Estimated by a model fitted to DFT

- Fm-3m Au(110)/I4/mmm ZrAl$_{3}$(101) interface: ML-estimated r2SCAN+rVV10 work of separation 3.5 J/m²
- MgCO$_{3}$(10−14) with a Cr(110) overlayer: ML-estimated r2SCAN+rVV10 (remark: this method failed a lab check: a work of adhesion's change between two substrates) work of separation 0.7 J/m²
- P6$_{3}$/mmc V$_{2}$AlC(10-10)/Fm-3m PtIn$_{2}$(110) interface: ML-estimated r2SCAN+rVV10 work of separation 1.7 J/m²
- Cmcm Pd$_{3}$S(001)/P6$_{3}$/mmc Mo$_{2}$GaC(0001) interface: ML-estimated r2SCAN+rVV10 work of separation 3.6 J/m²
- Pna2$_{1}$ CdP$_{2}$(010)/Pca2$_{1}$ ZrO$_{2}$(100) interface: ML-estimated r2SCAN+rVV10 work of separation 0.6 J/m²
- P6/mmm YB2(10-10) on Fd-3m Ge(100): ML-estimated r2SCAN+rVV10 (remark: this method failed a lab check: work of separation) work of separation 2.9 J/m²
- P-62m CaP(10-10) on Fm-3m SrO(100): ML-estimated r2SCAN+rVV10 work of separation 0.8 J/m²
- P6$_{3}$/mmc Ti$_{2}$GaC(0001)/P-42$_{1}$m BaS$_{3}$(100) interface: ML-estimated r2SCAN+rVV10 (remark: this method failed a lab check: work of separation) work of separation 4.3 J/m²
- Pm-3m SmRh(110)/Pm-3m SrTl(110) interface: ML-estimated r2SCAN+rVV10 work of separation 1.7 J/m²
- Ni2Ge (100)/BaSnF6 (10-10) interface: ML-estimated r2SCAN+rVV10 (remark: this method failed a lab check: work of separation) work of separation 0.6 J/m²
- Pnnm OsP$_{2}$(001)/P6$_{3}$/mmc MoSe$_{2}$(0001) interface: ML-estimated r2SCAN+rVV10 work of separation 0.9 J/m²
- P-3m1 PtSe$_{2}$(0001)/R-3c Zr$_{3}$O(0001) interface: ML-estimated r2SCAN+rVV10 work of separation 2.3 J/m²
- I4/mmm TiAl$_{3}$(112)/Pnma Ca$_{2}$SiO$_{4}$(010) interface: ML-estimated r2SCAN+rVV10 (remark: this method failed a lab check: work of separation) work of separation 1.2 J/m²
- P6/mmm YGa$_{2}$(10-11)/4H SiC(11-20) interface: ML-estimated r2SCAN+rVV10 (remark: this method failed a lab check: work of separation) work of separation 2.2 J/m²
- I4/mcm Zr$_{2}$Ni(101)/P6$_{3}$/mcm Y$_{5}$Ge$_{3}$(10-10) interface: ML-estimated r2SCAN+rVV10 work of separation 3.1 J/m²
- Fm-3m PbTe(100)/I4/mmm Ca$_{4}$Sb$_{2}$O(001) interface: ML-estimated r2SCAN+rVV10 work of separation 0.9 J/m²